Estimated by a model fitted to DFT

1. rhombohedral YOF, Y-site Zr with an adjacent Y vacancy in charge state -2: surrogate HSE06 diffusion barrier 3.09 eV